Machine-learned estimates follow: all values approximate what the named method would give, and none is a calculation or measurement. Some random noise has been added.

In the estimated HSE06 description of one Bi atom in place of a host S atom directly beside the W_Zn substitutional defect in ZnS (F-43m) (remark: all defects neutral), the pairwise binding energy is about 3.52 eV.
The estimated HSE06 number for the pairing energy (isolated neutral defects minus neutral pair, positive if bound) of a complex of an interstitial Cr atom and the B-on-Al substitution at nearest-neighbour separation in zinc-blende AlAs is about 1.0 eV.
For the defect-pair binding energy (all species neutral, positive for attraction) of the Au_i defect directly beside the Y_Hf substitutional defect in HfZrO4, estimated HSE06 yields about 1.26 eV.
Property: segregation energy (negative when the best interface site is more stable than a site inside the semiconductor); system: a single Mn interstitial at the junction of Y and Si(110) (remark: an idealized interface); estimated r2SCAN value: -2.9 eV.
The estimated HSE06 prediction for the binding energy (separated minus paired, all defects neutral) of the nearest-neighbour configuration of Co at a site normally held by B and the Cd_B substitutional defect in cubic BN is 0.75 eV.
When substitutional Li on the Ge site and Ba on the Si sublattice in adjacent positions in the SiGe, ordered as zinc blende (the real alloy is random) lattice is treated with estimated HSE06, the neutral-pair binding energy is about 3.0 eV.
Note that the estimated r2SCAN dopant segregation energy (positive if the dopant prefers the semiconductor interior to every interface site) for interstitial Ti in the interfacial region of Zr3Si2/Ge(111) (remark: an idealized interface) is -2.91 eV.
For the Bi_Al substitutional defect next to a single S atom replacing As in zinc-blende AlAs (remark: all defects neutral), we find the estimated HSE06 defect-defect binding energy to be 1.35 eV.
This section concerns Ni(111) in contact with rock salt-type VN(110) across an interface containing 1/4 ML of H (remark: this method has passed no lab check, and failed one on pairs that react), whose relaxed separation work (lower of the values for leaving the impurity on the film or on the substrate) in estimated r2SCAN+rVV10 is about 3.1 J/m².
Entry for one Zr atom in an interstitial position paired with Sc at an interstitial site at nearest-neighbour distance in InP: estimated HSE06 binding energy (neutral pair relative to its separate neutral parts, positive if bound) = 0.3 eV.
In estimated r2SCAN, the work of separation (relaxed, with the impurity staying on whichever surface gives the lower energy) associated with the Ru(0001)/ε-TaN-type TaN(11-20) junction incorporating 0.59 ML of Zr (remark: not checked against measurements) is 3.3 J/m2.
Question: For the nearest-neighbour pair of Be on the Si sublattice and the Zn_Si substitutional defect in SiO2 (P3221), what is the pair stabilization energy (energy saved by combining two neutral defects into a neutral complex) in estimated HSE06? Answer: 2.8 eV.
Estimated r2SCAN segregation energy (negative when the best interface site is more stable than a site inside the semiconductor) for the B interstitial where V3Si meets SiGe(001) (remark: an idealized interface): about -3.5 eV.
Result for the first-neighbour pair formed by Sb on the Si sublattice and Cd on the Si sublattice in SiC (P63mc), estimated HSE06 level, complex binding energy (sum of the two neutral formation energies minus that of the neutral pair): 2.5 eV.
